Estimated by a model fitted to DFT

ML-HSE run on 4H-SiC, Ge–P complex (GeC–PC) (remark: shallow levels aren't counted) finished: transition level below conduction band (+2/+1) = 3.05 eV
surrogate r²SCAN run on ZnSe, diffusion of the Ba_Zn-V_Zn complex, q=-2 finished: migration barrier = 1.87 eV
ML-predicted HSE run on rutile TiO2 (P42/mnm, tetragonal), La–Y complex (LaTi–YTi) finished: binding energy (positive if they attract) (La_Ti(+1) + Y_Ti(-1) → La_Ti–Y_Ti(0)) = 0.3 eV
ML-predicted HSE run on monoclinic Ga2O3, C–La complex (CO–LaGa) (remark: shallow levels aren't counted) finished: transition level above valence band (-1/-2) = 3.95 eV
estimated HSE run on monoclinic HfO2, Nb–Te complex (NbHf–TeO) finished: binding energy (positive if they attract) (Fermi level at mid-gap) = 0.55 eV
ML-estimated HSE run on θ-Al2O3 (C2/m), C on O's site next to Hf on Al's site (remark: shallow levels aren't counted) finished: transition level below conduction band (+5/+4) = 5.89 eV
surrogate HSE run on GaN, F–Ti complex (FN–TiGa) finished: binding energy (positive if they attract) (F_N(+2) + Ti_Ga(0) → F_N–Ti_Ga(+2)) = 0.3 eV
ML-estimated HSE run on Si, C–K complex (C_Si–K_i) finished: binding energy (positive if they attract) (C_Si(0) + K_i(+1) + 2 e⁻ → C_Si–K_i(-1)) = -0.13 eV
ML-predicted HSE run on ZnTe, W_i diffusion, q=+1 finished: migration barrier = 1.09 eV
ML-HSE run on α-quartz SiO2 (P3221), C on Si's site next to Se on O's site (remark: shallow levels aren't counted) finished: transition level above valence band (+2/+1) = 1.31 eV
ML-HSE run on InGaZnO4 (P2/m, monoclinic), Fe–Si complex (FeZn–SiGa), an ordered alloy finished: binding energy (positive if they attract) (Fermi level at mid-gap) = -0.3 eV
estimated r²SCAN run on ZnO (P63mc), Co migration by the interstitial mechanism, wurtzite, charge +1 finished: migration barrier = 0.74 eV
ML-HSE run on tetragonal SrTiO3, La–P complex (LaSr–PTi) finished: binding energy (positive if they attract) (Fermi level at the host's own trapped hole's level) = -0.07 eV
ML-predicted HSE run on wurtzite AlN (P63mc), S on N's site next to interstitial C finished: binding energy (positive if they attract) (Fermi level at the valence band's top) = -2.18 eV
surrogate HSE run on HfZrO4 (Pc, monoclinic), Li–Ta complex (LiHf–TaHf), an ordered alloy finished: binding energy (positive if they attract) (Fermi level at the host's own trapped hole's level) = 0.15 eV
surrogate HSE run on gallium(III) arsenide, pair made of an As-on-Ga antisite defect and substitutional Br on the As site finished: binding energy (positive if they attract) (Fermi level at mid-gap) = 0.75 eV
surrogate r²SCAN run on zinc-blende ZnS (F-43m, cubic), Se_i diffusion, q=-2 finished: migration barrier = 0.94 eV
estimated r²SCAN run on rhombohedral LaAlO3 (R-3c, rhombohedral), N_i diffusion, q=+3 finished: migration barrier = 1 eV
ML-predicted HSE run on β-Si3N4 (P63/m, hexagonal), Al–Ga complex (AlSi–GaSi) finished: binding energy (positive if they attract) (Fermi level at mid-gap) = -0.74 eV
ML-estimated HSE run on BN (F-43m), Zn on B's site next to Zr on B's site (remark: shallow levels aren't counted) finished: transition level above valence band (+1/0) = 0.52 eV
ML-HSE run on monoclinic ZrO2 (P21/c, monoclinic), Ni_i diffusion, q=+1 finished: migration barrier = 2.5 eV
ML-predicted HSE run on MgO (Fm-3m), Mn on Mg's site next to a vacancy of O (remark: shallow levels aren't counted) finished: transition level above valence band (+3/+2) = 1.25 eV
estimated HSE run on rutile SnO2 (P42/mnm), interstitial C next to interstitial N finished: binding energy (positive if they attract) (between neutral defects) = 2.87 eV
ML-predicted HSE run on wurtzite BeO (P63mc), N on O's site next to a vacancy of Be finished: binding energy (positive if they attract) (N_O(+1) + v_Be(+1) → N_O–v_Be(+2)) = 4.15 eV
ML-predicted r²SCAN run on bixbyite Y2O3 (Ia-3, cubic), interstitial vanadium diffusion, q=+3 finished: migration barrier = 1.69 eV
ML-HSE run on tungstenite (WS2) (P63/mmc, hexagonal), Cl–Sc complex (ClS–ScW) (remark: shallow levels aren't counted) finished: transition level below conduction band (0/-1) = 1.33 eV
estimated r²SCAN run on bixbyite In2O3 (Ia-3, cubic), Se_i diffusion, q=+2 finished: migration barrier = 1.23 eV
estimated HSE run on molybdenite (MoS2) (P63/mmc, hexagonal), N–Sn complex (NS–SnMo) (remark: shallow levels aren't counted) finished: transition level above valence band (0/-1) = 0.01 eV
ML-predicted r²SCAN run on GaSb (F-43m), Ge migration by the interstitial mechanism, zinc-blende, charge -2 finished: migration barrier = 0.89 eV
ML-predicted HSE run on hexagonal La2O3 (P-3m1, trigonal), Mg–Sr complex (MgLa–SrLa) finished: binding energy (positive if they attract) (Mg_La(+1) + Sr_La(-1) → Mg_La–Sr_La(0)) = 0.59 eV
ML-predicted HSE run on Ge, S–K complex (S_Ge–K_i) finished: binding energy (positive if they attract) (S_Ge(0) + K_i(+1) → S_Ge–K_i(+1)) = 0.69 eV
ML-HSE run on zinc-blende BAs (F-43m, cubic), Ge_i diffusion, q=+4 finished: migration barrier = 2.81 eV